Estimates for ideal, clean interfaces

orthorhombic IrGe(011)/hexagonal SrCuAs(11-20) by estimated r²SCAN+rVV10 (remark: this method failed a lab check: work of separation) → W$_{sep}$ 1.6 J/m^2
tetragonal NbP(101)/rhombohedral SrNiF$_6$(11-20) by estimated r²SCAN+rVV10 (remark: this method failed a lab check: work of separation) → W$_{sep}$ 3.1 J/m^2
monoclinic SrSiO$_3$(11-1)/orthorhombic YAlO$_3$(001) by estimated r²SCAN+rVV10 → W$_{sep}$ 0.9 J/m^2
marcasite-type CuSe$_2$(010)/SiO$_2$(001) [P4$_1$2$_1$2] by estimated r²SCAN+rVV10 (remark: this method failed a lab check: work of separation) → W$_{sep}$ 0.7 J/m^2
tetragonal Ir$_3$Si(101)/monoclinic InNbO$_4$(010) by estimated r²SCAN+rVV10 (remark: this method failed a lab check: work of separation) → W$_{sep}$ 1.7 J/m^2
hexagonal Hf$_2$S(0001)/zircon-type ZrSiO$_4$(100) by estimated r²SCAN+rVV10 (remark: this method failed a lab check: work of separation) → W$_{sep}$ 2.1 J/m^2
hexagonal Ru(10-11)/tetragonal Hf$_3$Ge$_2$(110) by estimated r²SCAN+rVV10 → W$_{sep}$ 5.6 J/m^2
cubic ZnSe$_2$(100)/cubic BP(100) by estimated r²SCAN+rVV10 → W$_{sep}$ 2.5 J/m^2
tetragonal TiAl(101)/cubic Rb$_2$Se(110) by estimated r²SCAN+rVV10 (remark: this method failed a lab check: work of separation) → W$_{sep}$ 0.8 J/m^2
hexagonal TaSi$_2$(0001)/tetragonal Sn(110) by estimated r²SCAN+rVV10 → W$_{sep}$ 2.1 J/m^2
cubic Fe$_3$O$_4$(110)/cubic Ge(110) by estimated r²SCAN+rVV10 (remark: this method failed a lab check: work of separation) → W$_{sep}$ 1.7 J/m^2
WC-type MoP(0001)/bcc Mo(110) by estimated r²SCAN+rVV10 → W$_{sep}$ 5.6 J/m^2
tetragonal BaTiO$_3$(100)/orthorhombic ThS$_2$(100) by estimated r²SCAN+rVV10 → W$_{sep}$ 0.6 J/m^2
bcc K(110)/D022 NbGa$_3$(001) by estimated r²SCAN+rVV10 → W$_{sep}$ 1.1 J/m^2
P63/mmc Ti2GaN(0001) on I4/mmm La2O2Te(103) by estimated r²SCAN+rVV10 (remark: this method failed a lab check: work of separation) → W$_{sep}$ 1.8 J/m^2
hexagonal Ru(0001)/stannite Cu$_2$CdGeTe$_4$(110) by estimated r²SCAN+rVV10 (remark: this method failed a lab check: work of separation) → W$_{sep}$ 2.4 J/m^2